KAgTe (Pnma) by ML-r²SCAN+rVV10 shifted to the HSE06 gap => refractive index extrapolated to infinite wavelength 2.52
Ba24TiMo7O48 (P1) by ML-r²SCAN shifted to the HSE06 gap => refractive index extrapolated to infinite wavelength 2.07
AlGeTaO6 (P42nm) by ML-r²SCAN shifted to the HSE06 gap => refractive index extrapolated to infinite wavelength 2.02
In17H17S2 (P-1) by ML-r²SCAN+rVV10 shifted to the HSE06 gap => refractive index extrapolated to infinite wavelength 2.96
CoFeRh4O8 (F-43m) by ML-r²SCAN shifted to the HSE06 gap => refractive index extrapolated to infinite wavelength 2.73
BaPrF5 (C2/c) by ML-r²SCAN shifted to the HSE06 gap => refractive index extrapolated to infinite wavelength 1.567
Ag2Os(PO4)F (Pbcn) by ML-r²SCAN+U shifted to the HSE06 gap => refractive index extrapolated to infinite wavelength 2.08
HgFe(SCN)4 (I-4) by ML-r²SCAN shifted to the HSE06 gap => refractive index extrapolated to infinite wavelength 2.01
K2TaBr6 (P21/c) by ML-r²SCAN+rVV10 shifted to the HSE06 gap => refractive index extrapolated to infinite wavelength 2.01
NaYSe2O8 (I-4m2) by ML-r²SCAN shifted to the HSE06 gap => refractive index extrapolated to infinite wavelength 1.72
NaMgP (P4/nmm) by ML-r²SCAN shifted to the HSE06 gap => refractive index extrapolated to infinite wavelength 2.52
Ag5GaCl8 (I-4m2) by ML-r²SCAN+rVV10 shifted to the HSE06 gap => refractive index extrapolated to infinite wavelength 1.86
K4ZnCdBr4Cl4 (Amm2) by ML-r²SCAN+rVV10 shifted to the HSE06 gap => refractive index extrapolated to infinite wavelength 1.71
LiBaFeF6 (P-1) by ML-r²SCAN+U shifted to the HSE06 gap => refractive index extrapolated to infinite wavelength 1.509
Cs2BiF5 (Pnma) by ML-r²SCAN shifted to the HSE06 gap => refractive index extrapolated to infinite wavelength 1.593
CeI2Cl6 (C2/c) by ML-r²SCAN+rVV10 shifted to the HSE06 gap => refractive index extrapolated to infinite wavelength 2.21